ML estimates (not calculations).

Calculations on tetragonal MgAg₂SiS₄ in #121 with ML-r²SCAN yield an electron-polaron mass m_pol of 0.275 m₀.
Calculations on LaBO3 in C2/c with ML-r²SCAN yield an electron-polaron mass m_pol of 10.8 m₀.